Neural-network predictions for materials that may not exist.

Calculations on NaCoSe₂ [Pna2₁, #33] with ML-r²SCAN+U yield a Young's modulus of 24.8 GPa.
Calculations on Al₀.₄₈Si₀.₃₂B₀.₂OxNy glass (N/(N+O) = 0.45) with ML-r²SCAN with HSE06's shift (remark: a learned potential made the glass; this method failed a lab check) yield an index of refraction at 633 nm of 1.793.